Properties predicted by machine learning for materials that may not exist (not simulated directly).

Task: estimate the ML-DFT-r2SCAN result for MnTiFe4Ge2 [P4/mmm].
Answer: elastic shear modulus 86 GPa

Q: What does ML-r2SCAN+rVV10 give for Th(111) [Fm-3m] covered by LaRu2(110) [Fd-3m] (remark: this method failed a lab check)?
A: The work of separation W_sep is 3.5 J/m².

Task: estimate the ML-r2SCAN+rVV10 result for amorphous C44Si21H35 at 2.175 g/cm³ (remark: a learned potential made the glass).
Answer: modulus of elasticity in tension 152 GPa

Q: What does ML-r2SCAN with hybrid band edges give for a-Nd0.5Zr0.5O1.5N0.17/1L MoS2 (remark: a learned potential made the glass; this method failed a lab check; 4f levels left out)?
A: The conduction band discontinuity ΔEc (positive if higher in Nd0.5Zr0.5O1.5N0.17) is 3.0 eV.

Task: estimate the ML-DFT-PBEsol result for LaCd2Ga2Co3Pt3 [Pmma].
Answer: bulk modulus B0 139 GPa

Task: estimate the ML-DFT-r2SCAN result for HfAsN3 [C2/c].
Answer: me* 0.7 m0

Q: What does ML-r2SCAN+rVV10 give for Mn at infinite dilution in P [Cmce]?
A: The E_sol relative to the pure solute element is 0.6 eV.

Task: estimate the ML-r2SCAN+rVV10 result for C5H8F4N2O [P1].
Answer: me* 5 m0

Task: estimate the ML-DFT-r2SCAN result for the a-SiO2–Sn3Ir interface (remark: a learned potential made the glass).
Answer: unrelaxed work of adhesion 0.0 J/m²

Task: estimate the ML-SCAN result for Ca3HfZrO7 [I4/mmm].
Answer: formation energy from the elements -3.5 eV/atom

Q: What does ML-DFT-HSE06 give for amorphous Ge14Se25S61 (remark: a learned potential made the glass)?
A: The estimated band gap excluding tail states is 2.9 eV.

Task: estimate the ML-r2SCAN+rVV10 result for Ca4YTiMnSbTe6 [I4/m].
Answer: me* 0.8 m0

Q: What does an ML model of the study of a defect (r2SCAN+rVV10, against HSE06's band edges, with one trapped carrier's self-interaction removed) give for Sr on Ba's site in BaCaY2S5 [P21/m] (remark: further charges may be stable)?
A: The ΔEf of the defect at midgap under optimal growth conditions for its formation is 0.0 eV.

Task: estimate the ML-DFT-r2SCAN result for Cu at infinite dilution in Ti [P63/mmc].
Answer: E_sol relative to the pure solute element 0.4 eV

Task: estimate the ML-DFT-r2SCAN result for Y2CrS4 [C2/m].
Answer: high-frequency dielectric constant ε∞ (r2SCAN) 7.0

Task: estimate the ML-DFT-r2SCAN result for KAg2YCl6 [R3].
Answer: me* 0.5 m0